Estimated by a model fitted to DFT

Calculations on a cubic MgAg(100)/tetragonal Ta5Ge3(110) junction with ML-estimated r2SCAN+rVV10 yield a work of separation (WoS) of 2.5 J m-2. With ML-estimated r2SCAN+rVV10, we obtain for a tetragonal InGaSb2(100) [zincblende (110)]/monoclinic SrAl4O7(001) junction a work of separation (WoS) of 1.1 J m-2. Calculations on an α-Ti3AlC2(0001)/tetragonal Ba2ZnN2(001) junction with ML-estimated r2SCAN+rVV10 (remark: this method failed a lab check: work of separation) yield a work of separation (WoS) of 1.1 J m-2. Calculations on I4/mmm TiAl3(112) on Pbca HfO2(011) with ML-estimated r2SCAN+rVV10 (remark: this method failed a lab check: work of separation) yield a work of separation (WoS) of 1.5 J m-2.